Estimates for ideal, clean interfaces

Q: What does ML-predicted r²SCAN+rVV10 give for a film of Tm$_2$O$_2$S(0001) on LiO(10$\bar{1}$2)?
A: The work of separation is 1.29 J/m².

Q: What does ML-predicted r²SCAN+rVV10 give for V(110) on Ca-ended CaZrO3(010) (orthorhombic perovskite structure) (remark: this method failed a lab check: a work of adhesion's change between two substrates)?
A: The work of separation is 1.61 J/m².

Q: What does ML-predicted r²SCAN+rVV10 give for a film of ZrSe$_3$(001) on BaWO$_4$(001)?
A: The work of separation is 0.28 J/m².

Q: What does ML-predicted r²SCAN+rVV10 give for a film of MgF$_2$(100) on KCl(100)?
A: The work of separation is 0.38 J/m².

Q: What does ML-predicted r²SCAN+rVV10 give for a film of PtSb(10$\bar{1}$1) on ZrH$_2$(101)?
A: The work of separation is 2.18 J/m².

Task: estimate the ML-predicted r²SCAN+rVV10 result for a film of TaN(10$\bar{1}$1) [P$\bar{6}$m2] on Ta$_2$C(01$\bar{1}$1).
Answer: work of separation 3.96 J/m²

Q: What does ML-predicted r²SCAN+rVV10 give for a film of CdP$_2$(010) on SrY$_2$O$_4$(001)?
A: The work of separation is 0.79 J/m².

Q: What does ML-predicted r²SCAN+rVV10 give for a film of PtIn$_2$(111) on Co$_2$AlSi$_2$(0001)?
A: The work of separation is 1.72 J/m².

Q: What does ML-predicted r²SCAN+rVV10 give for a film of TlI(010) on Ca$_2$Sn(100)?
A: The work of separation is 0.77 J/m².

Task: estimate the ML-predicted r²SCAN+rVV10 result for a film of CaAl$_4$O$_7$(100) on trigonal La$_2$O$_3$(0001).
Answer: work of separation 1.35 J/m²

Task: estimate the ML-predicted r²SCAN+rVV10 result for a film of Ni$_2$Si(100) on Cr$_2$O$_3$(0001) (remark: this method failed a lab check: work of separation).
Answer: work of separation 2.09 J/m²

Task: estimate the ML-predicted r²SCAN+rVV10 result for a film of ZrSi(010) on SrNbO$_3$(101).
Answer: work of separation 1.7 J/m²

Task: estimate the ML-predicted r²SCAN+rVV10 result for Pm-3m LaB6(111) on Fm-3m K2Te(111) (remark: this method failed a lab check: work of separation).
Answer: work of separation 0.78 J/m²

Q: What does ML-predicted r²SCAN+rVV10 give for a film of Ta$_4$N$_5$(100) on Ir(111)?
A: The work of separation is 3.8 J/m².

Task: estimate the ML-predicted r²SCAN+rVV10 result for Fddd TiGe2(010) on Pm-3m Ni3Ge(110).
Answer: work of separation 3.75 J/m²

Q: What does ML-predicted r²SCAN+rVV10 give for a film of Ir$_2$Si(001) on KDyS$_2$(0001) (remark: this method failed a lab check: work of separation)?
A: The work of separation is 0.46 J/m².

Task: estimate the ML-predicted r²SCAN+rVV10 result for a film of NdMg$_2$(100) on WTe$_2$(001).
Answer: work of separation 1.17 J/m²

Q: What does ML-predicted r²SCAN+rVV10 give for a film of Ge(100) on RuSi(110)?
A: The work of separation is 2.2 J/m².

Q: What does ML-predicted r²SCAN+rVV10 give for a film of Hf$_2$N$_2$S(01$\bar{1}$1) on HgCdO$_2$(100)?
A: The work of separation is 1.15 J/m².

Task: estimate the ML-predicted r²SCAN+rVV10 result for a film of NbIr$_3$(100) on YSb(100).
Answer: work of separation 3.24 J/m²

Task: estimate the ML-predicted r²SCAN+rVV10 result for F-43m InP(100) on I-4 ZnAl2Te4(100).
Answer: work of separation 1.26 J/m²

Task: estimate the ML-predicted r²SCAN+rVV10 result for Ta(110) deposited on Y$_2$SiO$_5$($\bar{1}$11) (remark: this method failed a lab check: a work of adhesion's change between two substrates).
Answer: work of separation 1.58 J/m²

Q: What does ML-predicted r²SCAN+rVV10 give for Fm-3m Li2S(110) on Pnma LaScO3(100)?
A: The work of separation is 1.27 J/m².

Q: What does ML-predicted r²SCAN+rVV10 give for a film of WN(0001) on MgF$_2$(100) (remark: this method failed a lab check: work of separation)?
A: The work of separation is 0.64 J/m².

Q: What does ML-predicted r²SCAN+rVV10 give for F-43m CdTe(100) on Fm-3m CrN(100)?
A: The work of separation is 0.67 J/m².

Q: What does ML-predicted r²SCAN+rVV10 give for Cmcm Nb2B3(010) on I4/mmm ZrH2(101)?
A: The work of separation is 3.35 J/m².

Q: What does ML-predicted r²SCAN+rVV10 give for a film of PbClF(001) on BiOCl(001)?
A: The work of separation is 0.41 J/m².

Task: estimate the ML-predicted r²SCAN+rVV10 result for P4/mmm NbRu(111) on P6/mmm ScB2(10-11).
Answer: work of separation 3.82 J/m²

Task: estimate the ML-predicted r²SCAN+rVV10 result for a film of Sc$_5$Si$_3$(10$\bar{1}$0) on LaCu$_2$(10$\bar{1}$1).
Answer: work of separation 2.36 J/m²

Task: estimate the ML-predicted r²SCAN+rVV10 result for P42/nmc HfO2(001) on R-3m NaHF2(01-12).
Answer: work of separation 0.72 J/m²

Task: estimate the ML-predicted r²SCAN+rVV10 result for a film of TbHg(111) on PtAl(111).
Answer: work of separation 3.36 J/m²

Q: What does ML-predicted r²SCAN+rVV10 give for Pm-3m MgAg(100) on Cmcm YSi(111)?
A: The work of separation is 1.73 J/m².